Estimates, from a fitted model

For each compound: ML-estimated Debye temperature [K]; ML-estimated bulk modulus [GPa]
K0.95Ni1.54Mn0.32Se2 (I4/mmm) 190, 36
Sn0.96Pt0.04 200, 53
HfTa2Ga4 350, 150
CaAl2Ni 410, 72
BaNi2Bi2 160, 52
EuCo3Ga3 (Pmmn) 300, 100
MoO2.55F0.45 360, 45
Sr2Mn3As2S2 (I4/mmm) 250, 48